Task: estimate the ML-DFT-r2SCAN result for Ba2MnHfS5 [Cmc2_1] (remark: without LO-TO splitting).
Answer: highest zone-center phonon frequency 364 cm-1

Q: What does ML-r²SCANh give for ScGaS3 [P6_1] (remark: without LO-TO splitting)?
A: The highest zone-center phonon frequency is 404 cm-1.

Q: What does ML-r²SCAN+rVV10 give for Pb18Ti5TeO36 [Cm] (remark: without LO-TO splitting)?
A: The highest zone-center phonon frequency is 765 cm-1.

Q: What does ML-r²SCAN+rVV10 give for Ba3Sr3Sb2P2 [Fm-3m] (remark: without LO-TO splitting)?
A: The highest zone-center phonon frequency is 242 cm-1.

Q: What does ML-DFT-r2SCAN give for BaGe2Pb3O8 [P1] (remark: without LO-TO splitting)?
A: The highest zone-center phonon frequency is 785 cm-1.

Task: estimate the ML-r²SCAN+rVV10 result for MgSn3Te4 [P4/mmm] (remark: without LO-TO splitting).
Answer: highest zone-center phonon frequency 176 cm-1

Task: estimate the ML-r²SCAN+U result for CaFeGe2O6 [P4_2/nmc] (remark: without LO-TO splitting).
Answer: highest zone-center phonon frequency 858 cm-1

Task: estimate the ML-DFT-r2SCAN result for Ba3Ge4O6 [P-1] (remark: without LO-TO splitting).
Answer: highest zone-center phonon frequency 694 cm-1

Q: What does ML-DFT-r2SCAN give for Na3GdSi2O7 [P63/mcm] (remark: without LO-TO splitting)?
A: The highest zone-center phonon frequency is 1082 cm-1.

Task: estimate the ML-DFT-r2SCAN result for Ti2NbCo21 [Im-3m] (remark: without LO-TO splitting).
Answer: highest zone-center phonon frequency 327 cm-1

Q: What does ML-DFT-r2SCAN give for Mg7ZnMo24O48 [Pm] (remark: without LO-TO splitting)?
A: The highest zone-center phonon frequency is 720 cm-1.

Task: estimate the ML-DFT-r2SCAN result for Na4Ca3Ti8O21 [R3c] (remark: without LO-TO splitting).
Answer: highest zone-center phonon frequency 864 cm-1

Q: What does ML-r²SCAN+U give for FeZnPb2F8 [C2/m] (remark: without LO-TO splitting)?
A: The highest zone-center phonon frequency is 475 cm-1.

Q: What does ML-r²SCAN+rVV10 give for rubidium germanide [P2_12_12_1] (remark: without LO-TO splitting)?
A: The highest zone-center phonon frequency is 251 cm-1.

Task: estimate the ML-DFT-r2SCAN result for Nd2HfS5 [Pnma] (remark: without LO-TO splitting).
Answer: highest zone-center phonon frequency 355 cm-1

Q: What does ML-r²SCAN+U+rVV10 give for NaDyTi2O6 [Imm2] (remark: without LO-TO splitting)?
A: The highest zone-center phonon frequency is 822 cm-1.

Q: What does ML-DFT-r2SCAN give for CoMoIr21W7 [Cm] (remark: without LO-TO splitting)?
A: The highest zone-center phonon frequency is 232 cm-1.

Q: What does ML-r²SCAN+rVV10 give for BaSr15Ge4Te8 [P-1] (remark: without LO-TO splitting)?
A: The highest zone-center phonon frequency is 176 cm-1.

Q: What does ML-DFT-r2SCAN give for LiCaVO4 [Cmcm] (remark: without LO-TO splitting)?
A: The highest zone-center phonon frequency is 916 cm-1.

Task: estimate the ML-DFT-r2SCAN result for Hf7Zr3O20 [Cmmm] (remark: without LO-TO splitting).
Answer: highest zone-center phonon frequency 794 cm-1

Q: What does ML-DFT-r2SCAN give for ErRhC2 [Amm2] (remark: without LO-TO splitting)?
A: The highest zone-center phonon frequency is 1495 cm-1.

Task: estimate the ML-DFT-r2SCAN result for SrNbVO6 [C2] (remark: without LO-TO splitting).
Answer: highest zone-center phonon frequency 816 cm-1

Task: estimate the ML-r²SCAN+rVV10 result for KBrF [I4/mmm] (remark: without LO-TO splitting).
Answer: highest zone-center phonon frequency 293 cm-1

Q: What does ML-DFT-r2SCAN give for TbSc48C16N7 [Pmm2] (remark: without LO-TO splitting)?
A: The highest zone-center phonon frequency is 600 cm-1.